Approximate values: calculated results with some random noise added.

Approximate HSE06 with spin–orbit coupling puts the conduction band offset Ec(Al0.3125Ga0.6875As0.1875Sb0.8125) − Ec(In0.8125Ga0.1875As0.375Sb0.625) for an In0.8125Ga0.1875As0.375Sb0.625/Al0.3125Ga0.6875As0.1875Sb0.8125 heterostructure, strained to InAs (001) (remark: a layer has next to no gap) at about 0.55 eV.
With exchange and correlation described by approximate PBE0, the ε(3+/2+) − Ev for C on O's site next to Si on Al's site in alpha-Al2O3 (R-3c) is about 2.9 eV.
According to approximate hybrid DFT (HSE06), the metastable ε(2+/+) − Ev for interstitial H next to interstitial H in θ-alumina equals about 4.39 eV.
The short answer is that the approximate DFT (r2SCAN) energy of the lowest-lying structure found with net charge -2 and pair distance 6.13 Å, referenced to the closest pair for Si on Sb's site next to Si on Sb's site in zinc-blende GaSb (F-43m) is about -0.2 eV.
Note on a nitrogen–silicon divacancy in β-silicon nitride (P63/m, #176): Ec − ε(0/-) with approximate hybrid DFT (HSE06) is about 4.7 eV.
We consider Ga_i diffusion in BeO (beryllium oxide) (P63mc, #186, wurtzite, +3 charge state), for which the approximate DFT (r2SCAN) migration barrier in the (0 0 1) plane is 2.41 eV.
Property: E_mig for 3D diffusion; system: vacancy-mediated vanadium diffusion on the Zr sublattice in ZrN (zirconium nitride) (Fm-3m, #225, rock-salt) (remark: The lowest form has the vacancy as far from the guest as the definition allows, so they may repel, and be kept together only by the definition); approximate DFT (r2SCAN) value: 4.14 eV.
Evaluating the energy to transfer the dopant from the GaAs interior to the interface for Zn replacing Al or Ga at the interface of Al0.25Ga0.75As grown on GaAs(001) (areal density 1.56 × 10¹⁴ cm⁻²) with approximate DFT (r2SCAN) gives 0.00 eV.
